amorphous Si53Se47 by ML-r²SCAN with HSE06's shift (remark: a learned potential made the glass; this method failed a lab check) → estimated Tauc gap 1.9 eV
a-Ta0.56Zr0.33Ti0.11O2.28 by ML-r²SCAN with HSE06's shift (remark: a learned potential made the glass; this method failed a lab check) → estimated Tauc gap 4.5 eV
amorphous B83Si17 oxide by ML-r²SCAN with HSE06's shift (remark: a learned potential made the glass; this method failed a lab check) → estimated Tauc gap 8.0 eV
amorphous silicon lanthanum aluminum oxynitride (La/(Si+La+Al) = 0.24, Al/(Si+La+Al) = 0.14, N/(N+O) = 0.48) by ML-r²SCAN with HSE06's shift (remark: a learned potential made the glass; this method failed a lab check) → estimated Tauc gap 4.6 eV
a-Hf0.5Y0.44Al0.06O1.75 by ML-r²SCAN with HSE06's shift (remark: a learned potential made the glass; this method failed a lab check) → estimated Tauc gap 5.5 eV
amorphous aluminum silicon hafnium oxynitride (Si/(Al+Si+Hf) = 0.28, Hf/(Al+Si+Hf) = 0.19, N/(N+O) = 0.5) by ML-r²SCAN with HSE06's shift (remark: a learned potential made the glass; this method failed a lab check) → estimated Tauc gap 4.2 eV
a-Zn0.48Sn0.25W0.15Al0.12O1.61 by ML-r²SCAN with HSE06's shift (remark: a learned potential made the glass; this method failed a lab check) → estimated Tauc gap 3.5 eV
a-Mg0.38Al0.35Si0.27O1.45 by ML-r²SCAN with HSE06's shift (remark: a learned potential made the glass; this method failed a lab check) → estimated Tauc gap 5.5 eV